pyrite-type palladium diarsenide (110) on a titanium dioxide (101) [I4_1/amd] substrate by ML-r²SCAN+rVV10 with HSE06 band edges (remark: this method failed a lab check) -> n-type Schottky barrier 0.22 eV
B2 TbMg(100) on a trigonal hafnium disulfide (0001) substrate by ML-r²SCAN+rVV10 with HSE06 band edges (remark: this method failed a lab check; 4f levels left out) -> n-type Schottky barrier 0.22 eV
I41md NbAs(001) on Pnma NaMgF3(101) by ML-r²SCAN+rVV10 with HSE06 band edges (remark: this method failed a lab check) -> n-type Schottky barrier 2.41 eV
orthorhombic nickel germanide (011) on a rhombohedral bismuth selenide (0001) substrate by ML-r²SCAN+rVV10 with HSE06 band edges (remark: this method failed a lab check) -> n-type Schottky barrier -0.84 eV
cubic MgAg(110) on a tetragonal potassium tetrachloroplatinate (111) substrate by ML-r²SCAN+rVV10 with HSE06 band edges (remark: this method failed a lab check) -> n-type Schottky barrier 0.62 eV
cubic lanthanum dihydride (110) on a monoclinic yttrium tantalate (001) substrate by ML-r²SCAN+rVV10 with HSE06 band edges (remark: this method failed a lab check) -> n-type Schottky barrier 0.50 eV
Fm-3m Pt(100) on P4/nmm ThOTe(001) by ML-r²SCAN+rVV10 with HSE06 band edges (remark: this method failed a lab check) -> n-type Schottky barrier -0.04 eV
rock-salt indium monotelluride (100) on a cubic germanium(100) substrate by ML-r²SCAN+rVV10 with HSE06 band edges (remark: this method failed a lab check) -> n-type Schottky barrier 0.67 eV